Surrogate-model predictions

Formula, Functional, Remark, Work of separation [J/m²]
bcc Cr(110)/face-centered cubic Ni(100) interface, ML-predicted r2SCAN+rVV10, -, 5.36
tetragonal NbAs(001)/trigonal TiS2(0001) interface, ML-predicted r2SCAN+rVV10, this method failed a lab check: work of separation, 2.74
Fd-3m YPt2(111) on C2/m Pt3Si(11-1), ML-predicted r2SCAN+rVV10, -, 4.24
P63/mmc PtSb(10-10) on Pmmn Cu3Al(100), ML-predicted r2SCAN+rVV10, -, 1.63
Imm2 Cu2GeTe3(010) on Pbcn W2C(111), ML-predicted r2SCAN+rVV10, -, 2.3
trigonal GeO2(10-10)/monoclinic ScAl3N4(010) [wurtzite (11-20)] interface, ML-predicted r2SCAN+rVV10, -, 3.26
monoclinic Bi2In4S9(100)/tetragonal CuAlSe2(110) interface, ML-predicted r2SCAN+rVV10, -, 0.49
cubic ScSb(100)/tetragonal TeO2(101) interface, ML-predicted r2SCAN+rVV10, this method failed a lab check: work of separation, 1.13
NaCl-type LuN(100)/α-B6O(01-12) interface, ML-predicted r2SCAN+rVV10, -, 1.89
hexagonal Ti(0001)/cubic K2SiF6(111) interface, ML-predicted r2SCAN+rVV10, this method failed a lab check: work of separation, 0.44
hexagonal WSe2(0001)/rhombohedral RbErO2(10-14) interface, ML-predicted r2SCAN+rVV10, -, 0.41
tetragonal TaAs(101)/rhombohedral B6P(01-12) interface, ML-predicted r2SCAN+rVV10, this method failed a lab check: work of separation, 2.67
P4/mmm TaRu(110) on Cmcm HfGe2(010), ML-predicted r2SCAN+rVV10, -, 3.85
hexagonal LaCu2(0001)/hexagonal ZnS(10-10) interface, ML-predicted r2SCAN+rVV10, this method failed a lab check: work of separation, 1.43
P63/mmc Zr3Al3C5(0001) on Im-3m V(110), ML-predicted r2SCAN+rVV10, -, 3.43
L12 ThRh3(100)/TaN(10-10) (P-6m2) interface, ML-predicted r2SCAN+rVV10, -, 3.34
cubic ZrRu(110)/palmierite-type Ba3V2O8(01-12) interface, ML-predicted r2SCAN+rVV10, this method failed a lab check: work of separation, 1.3
face-centered cubic Ag(110)/cubic NbN(100) interface, ML-predicted r2SCAN+rVV10, -, 1.44
hexagonal Dy(10-10)/tetragonal Sr2Nb5O9(001) interface, ML-predicted r2SCAN+rVV10, -, 2.67
Fm-3m CoSi2(110) on P63/mmc Ta4AlC3(0001), ML-predicted r2SCAN+rVV10, -, 4.55
orthorhombic SrSn(001)/cubic CdTe(110) interface, ML-predicted r2SCAN+rVV10, this method failed a lab check: work of separation, 0.65
I-4 Ni3P(110) on Im-3m Mo(110), ML-predicted r2SCAN+rVV10, -, 4.13
tetragonal ZrSiSe(001)/cubic PbS(100) interface, ML-predicted r2SCAN+rVV10, this method failed a lab check: work of separation, 0.34
tetragonal Ni3P(110)/tetragonal CoGa3(100) interface, ML-predicted r2SCAN+rVV10, -, 2.57
hexagonal MgB2(0001)/trigonal Ti6O(0001) interface, ML-predicted r2SCAN+rVV10, -, 8.84
cubic YH2(111)/orthorhombic ScSi(111) interface, ML-predicted r2SCAN+rVV10, -, 1.7
rhombohedral Y2C(0001)/cubic Ti2C(111) interface, ML-predicted r2SCAN+rVV10, -, 3.38
Cu3Au(111)–TiO2(101) (rutile structure) interface, ML-predicted r2SCAN+rVV10, this method failed a lab check: a work of adhesion's change between two substrates, 1.18
pyrochlore Bi2Ir2O7(110)/tetragonal Hf3Ge2(110) interface, ML-predicted r2SCAN+rVV10, -, 4.46
hexagonal VP(10-10)/hexagonal TaB2(10-12) interface, ML-predicted r2SCAN+rVV10, -, 2.7
tetragonal Sn(100)/rhombohedral Zr3O(0001) interface, ML-predicted r2SCAN+rVV10, -, 3.21
R-3m CuCrO2(1-102) on F-43m CdTe(100), ML-predicted r2SCAN+rVV10, -, 0.51